compound, space group, system, method, remark, result
P-6m2 NbN(10-10) on Fm-3m KCl(100), -, -, ML-r2SCAN+rVV10 with HSE06 band edges, this method failed a lab check, electron barrier 4.61 eV
"a-SiYAlON (24.9 at.% Si, 11.6 at.% Y, 6.4 at.% Al, 17.7 at.% O and 39.4 at.% N)", -, -, ML-r2SCAN+rVV10, a learned potential made the glass, Young's modulus 165 GPa
Ce2Mo3S3O4, Pmmm, -, ML-r2SCAN meta-GGA, -, predicted band gap 0.00 eV
Na6La2NdTc3O18, P21, -, "ML-r2SCAN, without spin-orbit coupling, over all directions", -, mean electron mass 6.2 m_e
CaZn2P2, P-3m1, -, ML-r2SCAN meta-GGA, -, static permittivity 16.9
KCu4S3, P4/mmm, -, ML-r2SCAN meta-GGA, -, phonon-limited resistivity at 300 K 80 μΩ cm
GaHfN, I4/mmm, -, ML-r2SCAN meta-GGA, -, shear modulus 76 GPa
MgTa5Ga2C4, Pmn21, -, ML-DFT (PBEsol), -, shear modulus 119 GPa
K3LiTl2H6, P1, -, ML-r2SCAN+rVV10, -, hole mass 0.84 m_e
kesterite Cu2BeSnSe4, -, I in an interstitial position (I_i), "an ML model of the study of a defect (r2SCAN, against HSE06's band edges)", further charges may be stable, "defect's formation energy in mid-gap, under the growth that favours it 3.95 eV"
film of TaN(10-11) [P-6m2] on Ag2SeO4(001) [Fddd], -, -, ML-r2SCAN+rVV10, this method failed a lab check, work of separation 5.10 J/m²
"Al0.1875Ga0.8125As0.3125Sb0.6875/MgSe0.875Te0.125, strained to InAs (110)", -, -, ML-HSE06 with spin–orbit coupling, this method failed a lab check, hole barrier from the first layer into the second 1.97 eV